Values estimated by a neural network for real and hypothetical materials (not calculations):

La4N2TeSe2 (space group No. 12) was studied in ML-r2SCAN+rVV10, where its hole mass equals 0.8 m_e.
amorphous SiAsTe (atomic ratio Si:As:Te = 2:31:67) was studied in an ML model of a learned potential, where its density equals 5.5 g/cm³.
amorphous Si16.3Sr14.7Sc8.7O60.3 was studied in an ML model of a learned potential, where its density equals 3.6 g/cm³.
The (10-17) facet of Bi2(SO4)3 (bismuth sulphate) (space group No. 148) was studied in ML-DFT (r2SCAN), where its ionization energy equals 7.8 eV.
Within ML-DFT (r2SCAN), the (110) facet of In2Ni8P (space group No. 123) is found to have a surface energy of 1.8 J/m2.
Within ML-r2SCAN+rVV10 with HSE06 band edges, F-43m BP(110) contacted by R-3m PtTe(0001) (remark: this method failed a lab check) is found to have an electron barrier of 1.1 eV.
AlSiO2N (space group No. 9) was studied in ML-hybrid DFT (HSE06), where its estimated band gap equals 5.9 eV.
Within ML-r2SCAN+rVV10, the (110) facet of Ni3Al2KCs18O16 (space group No. 65) is found to have a surface energy of 0.3 J/m2.
Within ML-r2SCAN+rVV10 with HSE06 band edges, the BiOCl(001)–Fe(110) interface is found to have an electron barrier of -0.2 eV.
Within ML-DFT (r2SCAN), Pb2TaCa3Na3S12 (space group No. 11) is found to have a hole mass of 1.9 m_e.
the Pd3Sn–3C-SiC(001) interface was studied in ML-DFT (r2SCAN), where its interface energy equals 1.1 J/m².
Within ML-DFT (r2SCAN), the (113) facet of Zn2AuZr (space group No. 123) is found to have a work function of 4.0 eV.